Estimates from a network trained on simulations for real and hypothetical materials (not simulated directly).

* Y₆CuAg₅(1 1 0) slab (Immm): ML-PBEsol workfunction 3.24 eV
* Hf₁₂Si₈Ni₃Ge₄(0 0 1) slab (I4/mmm): ML-r²SCAN workfunction 4.62 eV